Surrogate-model predictions

According to estimated HSE06, a nearest-neighbor pair of an In_Sn substitution and Cl at an O site in rutile SnO2 has a binding energy (positive if they attract) (Fermi level at the valence band's top) of 0.64 eV.
According to ML-HSE06, Al on Si's site next to interstitial C in alpha-quartz SiO2 (space group P3221) has a fixed-charge binding energy for Al_Si(-1) + C_i(+2) → Al_Si–C_i(+1) of 3.08 eV.
At the ML-predicted HSE06 level, the P_C-K_i pair in diamond (C) shows a complex binding energy, P_C(+1) + K_i(+1) → P_C–K_i(+2) of -1.4 eV.
According to ML-HSE06, one W atom in place of a host Hf atom immediately neighbouring one W atom in place of a host Hf atom in monoclinic HfO2 has a binding energy of the pair in charge state +1 of 0.27 eV.
According to estimated HSE06, Lu at a site normally held by Zr directly beside the Ca-on-Zr substitution in baddeleyite (ZrO2) has a binding energy with pair and constituents neutral of 0.79 eV.
At the surrogate HSE06 level, an empty B lattice site paired with the Mg_B substitutional defect at nearest-neighbour distance in cubic BN shows a binding energy (positive if they attract) (Mg_B(-1) + v_B(-3) → Mg_B–v_B(-4)) of -1.15 eV.
According to surrogate HSE06, the nearest-neighbour pair of the Sc_Hf substitutional defect and Ti at a site normally held by Zr in HfZrO4 (space group Pc) (an ordered alloy) has a binding energy (Fermi level at the host's own trapped hole's level) of 0 eV.
At the surrogate HSE06 level, an extra Ni atom between lattice sites as a nearest neighbour of Hf occupying one Be site in wurtzite BeO (space group P63mc) shows a pair binding energy (Hf_Be(+1) + Ni_i(0) → Hf_Be–Ni_i(+1)) of 1.21 eV.
At the surrogate HSE06 level, interstitial Na next to interstitial O in diamond cubic Si (space group Fd-3m) shows a binding energy (positive if they attract) (Fermi level at the conduction band's bottom) of 0.35 eV.
At the ML-predicted HSE06 level, Ca in place of one Ga atom paired with a Ga vacancy in zinc-blende GaAs (space group F-43m) shows a complex binding energy for total charge -2 of 0.31 eV.
According to ML-predicted HSE06, F on O's site next to Nb on Si's site in HfSiO4 (space group I41/amd) has a neutral binding energy of 1.93 eV.
At the ML-predicted HSE06 level, a S atom occupying a N site paired with Sn at a Si site in β-Si3N4 shows a binding energy for S_N(+1) + Sn_Si(0) → S_N–Sn_Si(+1) of 0.06 eV.
According to estimated HSE06, tungsten at an aluminum site paired with interstitial iron in wurtzite AlN has a binding energy of the complex formed via W_Al(+3) + Fe_i(+1) → W_Al–Fe_i(+4) of -1.55 eV.
According to estimated HSE06, a Ga_i interstitial beside O replacing a N atom in wurtzite GaN has a binding energy for E_F pinned at the conduction band's bottom of 0.82 eV.
At the ML-predicted HSE06 level, substitutional P on the Si site next to the Zn-on-C substitution in 4H-SiC shows a fixed-charge binding energy for P_Si(+1) + Zn_C(0) → P_Si–Zn_C(+1) of 1.08 eV.
At the ML-HSE06 level, the Sc_Ti-V_Ti pair in rutile TiO2 shows a fixed-charge binding energy (q = -5) of -0.29 eV.